Estimates, from a fitted model

Columns: ML-estimated band gap [eV]; ML-estimated static dielectric constant; ML-estimated melting point T_m [kelvin]; ML-estimated Debye temperature θ_D [K]; ML-estimated formation enthalpy per atom [eV/atom]
CsInSn₁.₉₅Zr₀.₀₅Se₆: 1.87, 13, 1001, 154, -0.71
Nd₃RhS₇: 1.50, 18, 1706, 316, -1.79
SnH₅CI₂.₄₆Cl₀.₅₄N₂: 1.81, 7.1, 528, 150, -0.33
P₂Se₂.₁S₀.₉: 2.42, 9, 549, 186, -0.15
Li₃Ag₀.₂P₀.₈S₄: 3.28, 7.6, 989, 336, -1.07
Co₀.₈₄Ni₀.₁₆TiO₃: 2.22, 23, 1756, 570, -2.49
Li₂Cr₂SiO₆: 3.48, 10, 1888, 696, -2.61
NdHgTe2: 0.92, 21, 1247, 153, -1.12
TlS₁.₂Se₀.₈: 1.53, 23, 628, 144, -0.19
Cu₀.₉₈Ag₀.₀₂AlTe₂: 2.16, 9, 1238, 228, -0.46
NdPO₂N (space group Imma): 4.35, 14, 1746, 436, -2.63
Sn₀.₆Zr₀.₄O₂: 4.50, 17, 2298, 575, -2.71
CsCuSi₀.₀₅Sn₀.₉₅S₃ (space group Cmcm): 1.68, 11, 969, 196, -0.82
K₂SeS₃ (space group P2₁/c): 2.24, 7.3, 610, 194, -0.83
Rb₀.₀₂K₀.₉₈CeGeTe₄: 1.19, 12, 1058, 136, -0.97
MgAl₂Se₄: 3.46, 9, 1368, 265, -1.24